{"formula": "La3Ir4Sn4", "sg": "I-43m", "xc": "ML-r2SCAN", "predicted energy gap [eV]": 0.0}